Throughout this document, values are a machine-learned model's estimates of what the named functional would produce, not calculations or measurements. Some random noise has been added.

ML-HSE06 predicts the trap binding energy (last interstitial only, all species neutral, positive if trapped) for the defect in germanium made by adding an extra C atom between lattice sites to a vacant site bordered by four Sn in substitutional positions to be 4.0 eV.
ML-HSE06 | a single Y atom replacing Si directly beside a substitutional Mn atom in silicon | pair binding energy (energy of the isolated neutral defects minus that of the neutral pair) | 2.4 eV
The predicted complex binding energy (sum of the two neutral formation energies minus that of the neutral pair) for In at a site normally held by Ge immediately neighbouring W occupying one Ge site in Ge, using ML-HSE06, is 0.1 eV.
In the case of an interstitial Cr atom paired with substitutional Mn at nearest-neighbour distance in Si (Fd-3m), the pair stabilization energy (energy saved by combining two neutral defects into a neutral complex) from ML-HSE06 is 2.59 eV.
ML-HSE06 pairing energy (isolated neutral defects minus neutral pair, positive if bound) for the F interstitial as a nearest neighbour of a single In atom replacing Si in SiGe, ordered as zinc blende (the real alloy is random): 0.90 eV.
The entry for a complex of the Sc interstitial and Cr on the Ge sublattice at nearest-neighbour separation in SiGe, ordered as zinc blende (the real alloy is random) records the ML-HSE06 defect binding energy (pair and separate parts all uncharged, positive means bound) as 2.36 eV.
For the defect-pair binding energy (all species neutral, positive for attraction) of a defect pair in Si (Fd-3m) with one S atom in place of a host Si atom next to substitutional Se on the Si site, ML-HSE06 yields 2.1 eV.
System: one Sb atom in place of a host Si atom as a nearest neighbour of the Mn interstitial in Si; functional: ML-HSE06; association energy (energy released on pairing, with all species neutral): 0.24 eV.
Within ML-HSE06, the total association energy (energy released when the vacancy and all dopants come together, all species neutral) for a vacancy with one Si and one P on neighbouring lattice sites in germanium comes to 1.5 eV.
The ML-HSE06 value of the defect-pair binding energy (all species neutral, positive for attraction) for one C atom in an interstitial position as a nearest neighbour of an extra Li atom between lattice sites in SiGe (F-43m) is about 0.87 eV.
The ML-HSE06 result for the full dissociation energy (cost of separating the cluster into a vacancy and individual dopants, all neutral) of a vacant site bordered by two Sn and one Sb in substitutional positions in Ge is about 2.59 eV.
ML-HSE06 puts the association energy (energy released on pairing, with all species neutral) for substitutional Cr on the Si site as a nearest neighbour of a single As atom replacing Ge in SiGe, ordered as zinc blende (the real alloy is random) at 2.0 eV.
Note that the ML-HSE06 defect-defect binding energy for the Pd interstitial paired with the Pt_i defect at nearest-neighbour distance in SiGe (remark: all defects neutral) is 1.2 eV.
For the pair stabilization energy (energy saved by combining two neutral defects into a neutral complex) for interstitial W and Zn at a site normally held by Ge in adjacent positions in the germanium lattice, the ML-HSE06 value is 1.35 eV.
If ML-HSE06 is used for the Na_i defect trapped by a vacancy with one Se on neighbouring lattice sites in Ge (Fd-3m), the resulting trapping energy (energy released when the neutral cluster binds one more neutral interstitial) is 2.1 eV.
The value we adopt for the ML-HSE06 binding energy (cost of moving the two defects far apart, all species neutral) of substitutional vanadium on the Si site adjacent to interstitial Al in SiGe (F-43m) is 1.64 eV.
For Ti at an interstitial site as a nearest neighbour of Al substituting for Si in Si, the complex binding energy (sum of the two neutral formation energies minus that of the neutral pair) expected from ML-HSE06 is 1.67 eV.
Applied to the Re-on-Si substitution as a nearest neighbour of P occupying one Ge site in SiGe, ordered as zinc blende (the real alloy is random), ML-HSE06 gives the pair stabilization energy (energy saved by combining two neutral defects into a neutral complex) as 1.9 eV.
